Machine-learning estimates for possibly hypothetical materials (not calculations).

compound	symmetry	method	result
La5Rh2 intermetallic	C2/c, #15	ML-r²SCAN	average linear thermal expansion coefficient at 300 K 10.2 ×10⁻⁶ K⁻¹
LaAg3In2 intermetallic	C2/m, #12	ML-r2SCAN, quasi-harmonic to first order	mean linear thermal expansion coefficient at 300 K from r2SCAN 17.5 ×10⁻⁶ K⁻¹
Mg4Sb2N	P-62m, #189	ML-r2SCAN, quasi-harmonic to first order	mean linear thermal expansion coefficient at 300 K from r2SCAN 15.4 ×10⁻⁶ K⁻¹
La18Mg5Sc2Os intermetallic	Pnma, #62	ML-r²SCAN	average linear thermal expansion coefficient at 300 K 12.5 ×10⁻⁶ K⁻¹
GeP2Pd6	P-1, #2	ML-r²SCAN	average linear thermal expansion coefficient at 300 K 13.3 ×10⁻⁶ K⁻¹
La24Ti2Ge15Se4	Pm-3m	ML-r²SCAN	average linear thermal expansion coefficient at 300 K 11.0 ×10⁻⁶ K⁻¹
iron oxide Fe11O16	Imma, #74	ML-r2SCAN, quasi-harmonic to first order	mean linear thermal expansion coefficient at 300 K from r2SCAN 7.0 ×10⁻⁶ K⁻¹
pyrite-type MgO2	-	ML-r²SCAN	average linear thermal expansion coefficient at 300 K 8.7 ×10⁻⁶ K⁻¹
calcium manganese arsenide CaMn2As2	P-3m1, #164	ML-r2SCAN, quasi-harmonic to first order	mean linear thermal expansion coefficient at 300 K from r2SCAN 12.7 ×10⁻⁶ K⁻¹
Y3Mg6Ga21Pd2Pt4	R3, #146	ML-r2SCAN, quasi-harmonic to first order	mean linear thermal expansion coefficient at 300 K from r2SCAN 14.2 ×10⁻⁶ K⁻¹
PtGeO4	P2/c, #13	ML-r2SCAN, quasi-harmonic to first order	mean linear thermal expansion coefficient at 300 K from r2SCAN 4.9 ×10⁻⁶ K⁻¹
hafnium niobium cobalt silicide HfNbCoSi2	P-3m1, #164	ML-r2SCAN, quasi-harmonic to first order	mean linear thermal expansion coefficient at 300 K from r2SCAN 7.0 ×10⁻⁶ K⁻¹
Mo2MnIn intermetallic	P63/mmc, #194	ML-r2SCAN, quasi-harmonic to first order	mean linear thermal expansion coefficient at 300 K from r2SCAN 9.4 ×10⁻⁶ K⁻¹
Mg5Nb24Ni2Pt4 intermetallic	Ia-3, #206	ML-r2SCAN, quasi-harmonic to first order	mean linear thermal expansion coefficient at 300 K from r2SCAN 7.4 ×10⁻⁶ K⁻¹
Dy9Tl2AgC4S10	P4mm	ML-r²SCAN	average linear thermal expansion coefficient at 300 K 11.3 ×10⁻⁶ K⁻¹
platinum titanium oxide PtTiO4	I41md, #109	ML-r2SCAN, quasi-harmonic to first order	mean linear thermal expansion coefficient at 300 K from r2SCAN 3.9 ×10⁻⁶ K⁻¹
CsZn4Ag7O8	P21	ML-r²SCAN	average linear thermal expansion coefficient at 300 K 8.9 ×10⁻⁶ K⁻¹
titanium indium germanide TiIn3Ge4	P21/m, #11	ML-r²SCAN	average linear thermal expansion coefficient at 300 K 14.1 ×10⁻⁶ K⁻¹
thallium antimonide TlSb	P21/c, #14	ML-r2SCAN, quasi-harmonic to first order	mean linear thermal expansion coefficient at 300 K from r2SCAN 21.5 ×10⁻⁶ K⁻¹
iron protactinium oxide Fe2PaO5	Pnma, #62	ML-r2SCAN, quasi-harmonic to first order	mean linear thermal expansion coefficient at 300 K from r2SCAN 7.9 ×10⁻⁶ K⁻¹
Nd4SNi	Pmc21, #26	ML-r2SCAN, quasi-harmonic to first order	mean linear thermal expansion coefficient at 300 K from r2SCAN 11.3 ×10⁻⁶ K⁻¹
BeZnCd5Te4S3	Pmc21	ML-r2SCAN, quasi-harmonic to first order	mean linear thermal expansion coefficient at 300 K from r2SCAN 6.6 ×10⁻⁶ K⁻¹
Pd5Pt6Zn intermetallic	Immm, #71	ML-r2SCAN, quasi-harmonic to first order	mean linear thermal expansion coefficient at 300 K from r2SCAN 10.9 ×10⁻⁶ K⁻¹
Bi8C3N4	R-3m, #166	ML-r²SCAN	average linear thermal expansion coefficient at 300 K 12.3 ×10⁻⁶ K⁻¹